# A fitted model's guesses for real and hypothetical materials (not first-principles results)

ML-DFT (r2SCAN) run on Ce2NpN4 [Pbam] finished: formation energy = -1.63 eV/atom
ML-r²SCAN with HSE06 band edges run on MoNi₃/beryllium telluride (001) (remark: this method failed a lab check) finished: electron barrier = 2.19 eV
ML-hybrid DFT (HSE06) run on Hf₂Os₄SnSi [P1, #1] finished: predicted band gap = 0.80 eV
ML-DFT (r2SCAN) run on Sr4CeS6 [R-3c] finished: mean electron effective mass = 36 m_e
ML-DFT (r2SCAN) run on Ti3IrN [Pm-3m], (111) surface finished: work function = 4.58 eV
ML-RPBE run on Pd₆Si₅ [P2₁/m, #11], (100) surface plane finished: adsorption energy of CO by RPBE = -0.54 eV
ML-DFT (r2SCAN) run on GaIr₄Zn₂Sn [P4/mmm, #123] finished: bulk modulus = 233 GPa
ML-DFT (r2SCAN) run on Ba₂Pt₄Nb₃Sn [P4̄m2, #115] finished: formation energy = -0.62 eV/atom
ML-r²SCAN+U and HSE06 run on KBaGaO3 [P21] finished: electronic permittivity = 3.07
ML-DFT (r2SCAN) run on SrMg₂ [P6₃/mmc, #194] finished: phonon-limited resistivity at 300 K = 21.4 μΩ cm
ML-r²SCAN+U run on MnNbVO₆ [P1̄, #2], temp. 300 K finished: isotopically pure lattice thermal conductivity = 3.6 W/(m K)
ML-DFT (r2SCAN) run on Hf [P6₃/mmc, #194], dilute Si solute finished: heat of solution from its element = -0.59 eV
ML-r²SCAN+U and HSE06 run on Li2ZnCl4 [P2/m] finished: electronic permittivity = 2.92
ML-DFT (r2SCAN) run on MgCd4O5 [I4/m] finished: mean lattice thermal conductivity with one isotope of each element at 300 K by the Boltzmann equation in r2SCAN = 5.0 W/(m K)
ML-r²SCAN+rVV10 run on bilayer CrCuP2S6 (remark: this method failed a lab check) finished: work of separation = 0.268 J/m²
ML-DFT (r2SCAN) run on Tm₅In₄Sn₂Ir₃Rh₁₀ [P4/mmm, #123] (remark: 4f levels left out) finished: predicted band gap = 0.00 eV